Estimates for ideal, clean interfaces

compound & functional & remark & work of separation W_sep [J m-2] \\
\hline
R-3m Bi2Te2S(0001) on R-3m Ba3P2O8(0001) & estimated r2SCAN+rVV10 & - & 0.25 \\
Na₄OI₂(001) with a LiO(10-12) overlayer & estimated r2SCAN+rVV10 & - & 0.76 \\
SnO(001) with a Co₂FeAl(100) overlayer & estimated r2SCAN+rVV10 & this method failed a lab check: work of separation & 1.97 \\
I4/mmm MoSi2(001) on Fm-3m ZrN(100) & estimated r2SCAN+rVV10 & - & 3.06 \\
ThGe(100) with a V₃Ge(100) overlayer & estimated r2SCAN+rVV10 & - & 2.49 \\
Pm-3m TbZn(110) on Pnma Ni2Si(100) & estimated r2SCAN+rVV10 & - & 3.46 \\
P42/mnm V8N(100) on F-43m GaAs(100) & estimated r2SCAN+rVV10 & this method failed a lab check: work of separation & 3.27 \\
Pr₂O₂Se(0001) with a CaGe₂O₅(010) overlayer & estimated r2SCAN+rVV10 & - & 1.07 \\
ScPt₃(110) with a MnGa(001) overlayer & estimated r2SCAN+rVV10 & - & 4.62 \\
FePt(100) with a Cs(100) overlayer & estimated r2SCAN+rVV10 & - & 1.48 \\
ScPt₃(110) with a CrO₂(110) overlayer & estimated r2SCAN+rVV10 & - & 2.39 \\
SrTiO₃(110) with a fcc Co(110) overlayer & estimated r2SCAN+rVV10 & this method failed a lab check: work of separation & 1.29 \\